amorphous ZrO2 with a Ni3Tc overlayer by ML-DFT (r2SCAN) (remark: a learned potential made the glass) -> unrelaxed W_sep 2.00 J m⁻²
amorphous ZrO2 with a Pt3Y overlayer by ML-DFT (r2SCAN) (remark: a learned potential made the glass) -> unrelaxed W_sep 2.55 J m⁻²